Rough figures, taken from calculations and perturbed at random.

In the case of Mo(110) deposited on W2C(101) (ζ-Fe2N type), the work of separation from approximate r2SCAN+rVV10 is about 4.77 J/m².
With the approximate r2SCAN+rVV10 functional, the ideal work of separation (unrelaxed) for single-layer ZrSe3 contacted by Cu3Au(111) (remark: the sheet didn't stay whole) works out to about 1.60 J/m².
In this work, the ΔE relative to the closest pair (lowest found, q = +2, d = 4.98 Å) for F on O's site next to Si on In's site in bixbyite In2O3 (Ia-3) at the approximate r²SCAN level is 0.00 eV.
[approximate r2SCAN with HSE06 band edges] The Schottky barrier to the conduction band for a BaGe/Ge(111) Schottky contact is 0.6 eV.
Question: For the aluminum–strontium complex (Al_Hf–Sr_Hf) in HfO2 (hafnium(IV) oxide) (Pca2_1) (remark: the host may rearrange around Al_Hf–Sr_Hf(0); the host may rearrange around Al_Hf–Sr_Hf(-1)), what is the (0/−) acceptor level above the valence band in approximate r²SCAN? Answer: about 0.19 eV.
Using approximate HSE06, we find that the shift in band alignment of In0.5Ga0.5As with respect to InP for N in place of As or P at the interface of In0.5Ga0.5As on InP(001) (1.43×10¹⁴ per cm²) is 0.01 eV.
For the barrier height for electrons going from the first layer to the second layer for the In0.6875Al0.3125As0.6875Sb0.3125/GaSb heterojunction on GaSb(110), the approximate HSE06 with spin–orbit coupling value is about 0.59 eV.
Applied to the nitrogen–strontium complex (N_O–Sr_Hf) in monoclinic hafnium(IV) oxide (P2_1/c), approximate HSE06 gives the metastable (−/2−) double acceptor level below the conduction band as about 2.9 eV.
The metastable (−/2−) double acceptor level above the valence band for the nitrogen–vacancy complex (N_O–V_O) in hafnon (hafnium(IV) silicate), according to approximate r²SCAN, is 6.30 eV.
The approximate r²SCAN number for the metastable (3+/2+) triple donor level above the valence band of C on O's site next to F on O's site in alpha-quartz SiO2 (P3221) (remark: the host may rearrange around C_O–F_O(+3); C_O–F_O(+3) may not be converged) is 0.04 eV.
Using approximate r²SCAN, we find that the E_m in the (0 0 1) plane for Pd migration by the interstitial mechanism in SiC (P63mc, 4H, charge 0) is 0.58 eV.
According to approximate HSE06, the (3+/2+) triple donor level below the conduction band for F on O's site next to a vacancy of Al in alpha-Al2O3 (R-3c) (remark: F_O–v_Al(+3) can rearrange into a lower defect; the host may rearrange around F_O–v_Al(+3); the host may rearrange around F_O–v_Al(+2)) equals 7.57 eV.
For the binding energy E_b for Hf_Si^{0} + N_O^{-} ⇌ (Hf_Si-N_O)^{-} (isolated defects minus complex) of the hafnium–nitrogen complex (Hf_Si–N_O) in α-quartz silicon(IV) oxide, approximate PBE0 yields about -0.3 eV.
Our approximate r²SCAN estimate of the highest transition state energy for dopant hopping for diffusion of oxygen-site fluorine via oxygen vacancies in bixbyite yttrium sesquioxide (Ia-3, singly positive) is about 1.45 eV.
Our approximate r²SCAN estimate of the ΔE (main interface site → interfacial interstitial site) for H as an interstitial at the interface of AlAs on GaAs(001) (1.56×10¹⁴ per cm²) (remark: a nearly equal site gives another shift) is about -0.01 eV.
